Output of a DFT surrogate for known or invented materials (not calculations):

formula & symmetry & system & method & remark & result \\
\hline
TaCr2 on AlGaSb2(110) & - & - & ML-r2SCAN with HSE06 band edges & this method failed a lab check & electron barrier height 0.40 eV \\
interface of In$_{0.875}$Ga$_{0.125}$As with AlAs$_{0.6875}$Sb$_{0.3125}$, coherently strained to (001)-oriented InP & - & - & ML-HSE06 + spin-orbit coupling & this method failed a lab check & band offset VBM(In$_{0.875}$Ga$_{0.125}$As) − VBM(AlAs$_{0.6875}$Sb$_{0.3125}$) 0.22 eV \\
Lu$_{2}$Pd$_{2}$Sn & No. 127 & - & ML-DFT-r2SCAN & - & ω$_{p}$ 4.43 eV \\
Mg$_{2}$VNi$_{5}$B$_{2}$ (100) surface & No. 127 & - & ML-RPBE & - & hydrogen adsorption energy calculated with the RPBE functional -0.69 eV \\
Hf6Zr5Se4S18 & C2/m & - & ML-r2SCAN+rVV10 & - & B$_{0}$ 34.1 GPa \\
Sr$_{3}$MgZr$_{2}$O$_{8}$ (11$\bar{2}$) surface & No. 15 & - & ML-DFT-r2SCAN & - & surface energy σ 1.06 J/m^2 \\
amorphous Sn36S21Ge9Te34 & - & - & ML-r2SCAN+rVV10 & a learned potential made the glass & elastic modulus 24.9 GPa \\
MgP$_{2}$ & No. 36 & P diffusion via vacancies, ion charge: 3, path: the easiest & ML-r2SCAN+rVV10 on a learned potential's paths & - & migration energy barrier 0.68 eV \\